| compound | space group | functional | estimated energy gap [eV] |
|---|---|---|---|
| Eu₃PbO | P4mm | ML-r²SCAN | 0.00 |
| Rh2HfTa | I4/mmm | ML-r²SCAN | 0.00 |
| MgNi₇Mn₃₂O₃₂ | R3 | ML-r2SCAN+rVV10 | 0.09 |
| Li₃GaSiO₅ | Pna2₁ | ML-r²SCAN | 4.93 |
| Ag₂MgSiTe₄ | P3m1 | ML-r2SCAN+rVV10 | 0.00 |
| CaHfMg₆Nb₁₀ | R-3m | ML-r²SCAN | 0.00 |
| Mn₂Sc₂S₅ | R3m | ML-r2SCAN+rVV10 | 1.04 |
| Ca₆Pd₅Si | Cmmm | ML-r²SCAN | 0.00 |